| Compound | Symmetry | Case | Theory | Remark | Result |
|---|---|---|---|---|---|
| Ni with Hg in solid solution (750 K) | - | - | ML-DFT (r2SCAN) | - | ΔG_seg at grain boundaries -0.79 eV |
| Ni2Si3O8 | #12 | (111) face | ML-r2SCAN+U | - | valence band maximum below the vacuum level 6.84 eV |
| DyW6S8 | R-3 | - | ML-DFT (r2SCAN) | - | ΔH_f -0.91 eV per atom |
| Au2Ti6N5 | #166 | - | ML-hybrid DFT (HSE06) | - | estimated E_gap 0.00 eV |
| CaRh2Zn4 | #136 | (100) face | ML-DFT (r2SCAN) | - | surface formation energy 1.18 J m⁻² |
| BaAg2Sn2 | #139 | (102) face | ML-DFT (r2SCAN) | - | surface formation energy 0.66 J m⁻² |
| amorphous aluminum silicon lanthanum oxide (Si/(Al+Si+La) = 0.28, La/(Al+Si+La) = 0.16) | - | - | an ML model of a learned potential | - | mass per unit volume 3.37 g/cm3 |
| a-SiYON (26.1 at.% Si, 11.7 at.% Y, 47.3 at.% O and 14.9 at.% N) | - | - | ML-DFT (r2SCAN) | a learned potential made the glass | formation energy per atom (ΔE_f) -2.69 eV per atom |
| Si (elemental silicon) | #227 | Ti(Si) | ML-DFT (r2SCAN) | further charges may be stable | ε(−1/0) − E_v 0.97 eV |
| 1T-TaS2 contact to single-layer WSe2 | - | - | ML-r2SCAN+rVV10 | - | rigid work of separation 0.33 J m⁻² |
| HfMo2 on top of AlGaAs2 (110) | - | - | ML-DFT (r2SCAN) | - | interface energy 0.61 J m⁻² |
| Ta | Im-3m | dilute Ru solute | ML-DFT (r2SCAN) | - | E_sol relative to the pure solute element -1.34 eV |